# Predictions of a model fitted to DFT (not simulated directly)

- Nd₃BeCrS₇ in P6₃, hexagonal: ML-r2SCAN + spin-orbit coupling conduction spin splitting coefficient α 0.0660 eV Å
- LaSc3O6 in Pc: ML-r2SCAN + spin-orbit coupling conduction spin splitting coefficient α 0.0629 eV Å
- Y₂Sb₃Xe₂F₁₉ in Pmma, orthorhombic: ML-r2SCAN + spin-orbit coupling conduction spin splitting coefficient α 0.0000 eV Å
- Mg₃Zr₇SO₂₀ in Immm, orthorhombic: ML-r2SCAN + spin-orbit coupling conduction spin splitting coefficient α 0.0000 eV Å
- YOF (yttrium oxide fluoride) in Fddd, orthorhombic: ML-r2SCAN + spin-orbit coupling conduction spin splitting coefficient α 0.0000 eV Å
- CsAlSeO in R-3m, rhombohedral: ML-r2SCAN + spin-orbit coupling conduction spin splitting coefficient α 0.0000 eV Å
- CsRb₃Tl₂I₆ in C2/m, monoclinic: ML-r2SCAN + spin-orbit coupling conduction spin splitting coefficient α 0.0000 eV Å
- La2PbO5 in P21/c: ML-r2SCAN + spin-orbit coupling conduction spin splitting coefficient α 0.0000 eV Å
- Na(XeF₂)₂(PF₆) in I4/mcm, tetragonal: ML-r2SCAN + spin-orbit coupling conduction spin splitting coefficient α 0.0000 eV Å
- K₂CuVS₄ in P2₁, monoclinic: ML-r2SCAN + spin-orbit coupling conduction spin splitting coefficient α 0.0567 eV Å
- Ca2HgSb2 in Pnma: ML-r2SCAN + spin-orbit coupling conduction spin splitting coefficient α 0.0000 eV Å
- BaLa2Sc2O7 in I4/mmm: ML-r2SCAN + spin-orbit coupling conduction spin splitting coefficient α 0.0000 eV Å
- Ca(AsH₆)H in Imma, orthorhombic: ML-r2SCAN + spin-orbit coupling conduction spin splitting coefficient α 0.0000 eV Å
- MgSc₂Ga₂O₇ in P6₃mc, hexagonal: ML-r2SCAN + spin-orbit coupling conduction spin splitting coefficient α 0.0116 eV Å
- Ag₃(PF₆)Cl₂ in C2/m, monoclinic: ML-r2SCAN + spin-orbit coupling conduction spin splitting coefficient α 0.0000 eV Å
- C₉H₁₄N₄NiS₄ in P-1, triclinic: ML-r2SCAN + spin-orbit coupling conduction spin splitting coefficient α 0.0000 eV Å